Estimates, from a fitted model

For each compound: ML-estimated band gap [electron-volts]; ML-estimated shear modulus [GPa]; ML-estimated volume modulus [GPa]
EuGa1.9Al0.1Se4: 2.21 20.8 37.5
CsTa0.1Nb0.9Se2O7: 4.01 21.6 28.2
Zn0.9In2Cu0.1O4: 3.06 58 168
Ga0.81Sb1.19Se0.003: 0.58 29.4 52
NH4H2PS4 [I-42d]: 3.33 6.8 12.8
Ba0.25Sr0.75ZrN2: 1.75 91 137
AgIn2PSe2: 1.16 18.9 51
Cr0.134Rh0.536S2: 1.05 39.8 70
Cs0.62Rb0.38SnI3 [Pnma]: 1.58 7.1 13.3
Na0.2K0.8Ag2PS4: 2.91 14.6 42.0
Ca2NiMoO6: 1.96 71 148
EuScAgS3: 1.78 33.2 64
Al0.6In0.4N: 3.23 94 173
CaNi3Sb6F38: 4.88 17.3 22.8
Cd3As1.15P0.85: 0.18 23.0 59
tin carbide [P63mc]: 1.64 92 136
Bi2Te2.84S0.16: 0.20 18.7 35.6
O34Se11: 4.25 11.1 15.7
CaSiAs2: 1.53 24.6 55
Zr1.03Se1.2S0.8: 1.38 24.7 37.0
GaS5SbSr2 [Cmc21]: 2.50 22.7 47.0
SmCd3As3: 0.46 29.6 57
RbS5TaGe: 1.83 16.5 27.1
K5Li6(BO2)11 [C2]: 6.63 22.4 40.1
PdBa2O4: 1.26 40.5 95
Eu1.83Ta15O28.8Te3.2: 0.33 65 141
K2VLiS4: 2.19 8.6 20.4
Bi4Cl1.5I1.5BrO4: 1.94 22.3 43.1
Ca0.6Ba1.4FeOsO6: 0.92 65 138
Er0.1Eu0.9VO4: 3.28 48.1 124
In0.1Al0.9N: 4.96 115 193
Pr0.04Ce1.96S3: 1.42 35.0 75